Q: What does ML-DFT-r2SCAN give for Cr3O12Rb2Te (P31c) (T = 300 K)?
A: The Wigner coherence term as a percentage of total κL is 42.

Task: estimate the ML-DFT-r2SCAN result for FO4ScSr3 (P4/nmm) (T = 300 K).
Answer: Wigner coherence term as a percentage of total κL 30

Q: What does ML-DFT-r2SCAN give for Ca2O5Te (P21/c) (T = 300 K)?
A: The Wigner coherence term as a percentage of total κL is 16.

Q: What does ML-DFT-r2SCAN give for Ba2MoN3 (P-1) (T = 300 K)?
A: The Wigner coherence term as a percentage of total κL is 7.

Task: estimate the ML-DFT-r2SCAN result for Ca4GeS5 (I4) (T = 300 K).
Answer: Wigner coherence term as a percentage of total κL 19

Task: estimate the ML-r2SCAN+rVV10 result for AgCdGaS3 (R3m) (T = 300 K).
Answer: Wigner coherence term as a percentage of total κL 7

Q: What does ML-r2SCAN+rVV10 give for KMg2S2Se (P1) (T = 300 K)?
A: The Wigner coherence term as a percentage of total κL is 10.

Task: estimate the ML-DFT-r2SCAN result for Cu4O(AsO4)2 (Pm) (at 300 K).
Answer: Wigner coherence term as a percentage of total κL 31

Q: What does ML-DFT-r2SCAN give for F2HOTl (C2) (T = 300 K)?
A: The Wigner coherence term as a percentage of total κL is 16.

Q: What does ML-DFT-r2SCAN give for CaMg2As2 (P-3m1) (at 300 K)?
A: The Wigner coherence term as a percentage of total κL is 1.

Q: What does ML-DFT-r2SCAN give for MgB2C2 (I4/mcm) (at 300 K)?
A: The Wigner coherence term as a percentage of total κL is 1.

Task: estimate the ML-r2SCAN+U result for MgO6SnTe (C2/c) (T = 300 K).
Answer: Wigner coherence term as a percentage of total κL 5